A machine-learned model estimated all of the following values to approximate the stated functional; they are not calculations or measurements. Some random noise has been added.

The binding energy (positive means attraction) for neutral defects obtained with ML-hybrid DFT (HSE06) for a strontium–sulfur defect pair (Sr_Ge–S_i) in zinc blende Si0.5Ge0.5 (long-range-ordered alloy) is 2.5 eV.
Within ML-DFT (r2SCAN), the relaxed interfacial work of separation for the Ir(111)/Pt-ended PtCoO2(0001) interface after the addition of 2.1e14 S atoms per square centimetre (remark: not checked against measurements) comes to about 3.47 J/m^2.
Estimated interstitial detachment energy (cost of moving the added interstitial far from the cluster, all species neutral) for the vacancy-dopant cluster Sn2V in diamond-cubic germanium with one S atom in an interstitial position attached (ML-hybrid DFT (HSE06)): 2.8 eV.
Here the binding energy (positive if they attract) (between neutral defects) for H on O's site next to Pd on Zr's site in monoclinic ZrO2 (P21/c) is given by ML-hybrid DFT (HSE06) as 1.6 eV.
Based on ML-hybrid DFT (HSE06), the total cluster binding energy for the dopant-decorated vacancy BiSe2V in diamond cubic Si (remark: all defects neutral) is estimated at 7.6 eV.
Using ML-hybrid DFT (HSE06), we find that the binding energy E_b (> 0 is attractive) for neutral pair from neutral constituents for Mg on Zn's site next to interstitial Fe in wurtzite ZnO (P63mc) is 1.2 eV.
The ML-DFT (r2SCAN) segregation energy (dopant energy at the best interface site minus that inside the semiconductor) for a-TiO2 on Ge(100) with a single In atom replacing Ge at the interface (remark: an idealized interface; a learned potential made the glass) is -0.82 eV.
With exchange and correlation described by ML-hybrid DFT (HSE06), the binding energy (positive if they attract) (between neutral defects) for N on Si's site next to interstitial Ta in diamond cubic Si (Fd-3m) is 1.92 eV.
Result for N on a host lattice site at the buried interface of Y-covered Si(110) (remark: an idealized interface), ML-DFT (r2SCAN) level, solute segregation energy (energy with the dopant at its preferred interface site less that with it in the semiconductor): -2.2 eV.
The work of adhesion (energy per area to part the interface into relaxed surfaces, leaving the impurity where the energy is lower) for Pb(111) on baddeleyite-structured ZrO2(-111) with 0.83 ML of Al trapped beneath the film (remark: not checked against measurements), according to ML-DFT (r2SCAN), is 0.67 J/m^2.
Checked the ML-hybrid DFT (HSE06) binding energy of the complex for neutral defects (energy released on pairing) for a barium substitutional next to a strontium substitutional (Ba$_{Si}$–Sr$_{Si}$) in Si-I and got 2.49 eV.
ML-DFT (r2SCAN) puts the best-site segregation energy for the Hf interstitial at the boundary between Si(100) and a film of a-Sc0.9Al0.1O1.5 (remark: an idealized interface; a learned potential made the glass) at about -4.1 eV.
